Source of all values: a machine-learned model estimating the named method's output, not calculations or measurements. Some random noise has been added.

Our ML-predicted HSE06 estimate of the defect binding energy (pair and separate parts all uncharged, positive means bound) for the Be_Ti substitutional defect next to the Li interstitial in TiO2 (P42/mnm) is 4.0 eV.
With exchange and correlation described by ML-predicted HSE06, the defect-pair binding energy for Zn at a site normally held by Mo and an extra Ag atom on the monolayer side by side in monolayer MoS2 (remark: all defects neutral) is about 1.6 eV.
[ML-predicted HSE06] The pair stabilization energy (energy saved by combining two neutral defects into a neutral complex) for a complex of interstitial C and the Ga_Ti substitutional defect at nearest-neighbour separation in SrTiO3 is 1.8 eV.
In ML-predicted HSE06, the binding energy (separated minus paired, all defects neutral) associated with Pd at an interstitial site adjacent to the Ni interstitial in In2O3 (Ia-3) is about 1.3 eV.
For a single Sb atom replacing N in the first coordination shell of a single Zn interstitial in GaN (remark: all defects neutral), we find the ML-predicted HSE06 pairwise binding energy to be 0.91 eV.
Using ML-predicted HSE06, we find that the binding energy for Sr at a site normally held by Al as a nearest neighbour of one Ru atom in an interstitial position in LaAlO3 (remark: all defects neutral) is 4.4 eV.
Method: ML-predicted HSE06; property: pair binding energy (neutral charge states, negative if unbound); structure: Ni at a site normally held by Te next to the Mo vacancy in monolayer MoTe2; value: 2.8 eV.
When a complex of substitutional As on the Se site and one Sb atom in place of a host Se atom at nearest-neighbour separation in monolayer MoSe2 is treated with ML-predicted HSE06, the neutral-pair binding energy (positive when the pair is more stable than its separate neutral parts) is about 1.0 eV.
Based on ML-predicted HSE06, the neutral complex binding energy for the nearest-neighbour configuration of a single Mn adatom and Cd occupying one W site in monolayer WS2 is estimated at 2.6 eV.
With the ML-predicted HSE06 functional, the defect-defect binding energy for Sc at an interstitial site next to one Bi atom in place of a host O atom in LaAlO3 (R-3c) (remark: all defects neutral) works out to 4.4 eV.
For the nearest-neighbour pair of an extra Ta atom between lattice sites and a single Bi atom replacing S in zinc-blende ZnS, we find the ML-predicted HSE06 neutral-pair binding energy (positive when the pair is more stable than its separate neutral parts) to be 3.8 eV.
For the binding energy (energy released when two neutral defects form a neutral pair) of the Na_Ce substitutional defect with one F atom in place of a host O atom as its nearest neighbour in fluorite CeO2, ML-predicted HSE06 yields 3.2 eV.
Based on ML-predicted HSE06, the pairing energy (isolated neutral defects minus neutral pair, positive if bound) for zinc-blende GaP with one Hf atom in an interstitial position sitting right next to the Sb_Ga substitutional defect is estimated at 1.3 eV.
In the ML-predicted HSE06 description of a complex of the H-on-O substitution and one B atom in an interstitial position at nearest-neighbour separation in Sc2O3 (Ia-3), the defect-pair binding energy (all species neutral, positive for attraction) is 1.2 eV.
The binding energy (cost of moving the two defects far apart, all species neutral) that ML-predicted HSE06 assigns to a complex of interstitial Li and an extra S atom between lattice sites at nearest-neighbour separation in SnO is about 0.5 eV.
The ML-predicted HSE06 complex binding energy (sum of the two neutral formation energies minus that of the neutral pair) for a defect pair in quartz-type GeO2 with Te occupying one O site next to a single Cr interstitial is -0.5 eV.
